Estimated by a model fitted to DFT

hexagonal WN(0001)/tetragonal FePt(100) interface | ML-predicted r²SCAN+rVV10 | separation work 5.49 J m-2
Cu3Au-type HfIr3(100)/cubic TaC(100) interface | ML-predicted r²SCAN+rVV10 | separation work 4.11 J m-2
Fm-3m KCl(100) on Fm-3m Li2Se(110) | ML-predicted r²SCAN+rVV10 | separation work 0.24 J m-2
Fm-3m Au(111) on Pmmn Cu3Al(001) | ML-predicted r²SCAN+rVV10 | separation work 2.69 J m-2
Sr(001)/N-terminated Ti3AlN(111) | ML-predicted r²SCAN+rVV10 (remark: this method has passed no lab check, and failed one on pairs that react) | ideal work of separation (W_sep) 1.75 J m-2
hexagonal Cd(10-11)/cubic SnF3(111) interface | ML-predicted r²SCAN+rVV10 (remark: this method failed a lab check: work of separation) | separation work 0.5 J m-2
La(001) on PtSi(011) (MnP structure) | ML-predicted r²SCAN+rVV10 (remark: this method has passed no lab check, and failed one on pairs that react) | ideal work of separation (W_sep) 3.1 J m-2
cubic ZrIr3(111)/cubic Rb2O(111) interface | ML-predicted r²SCAN+rVV10 (remark: this method failed a lab check: work of separation) | separation work 0.65 J m-2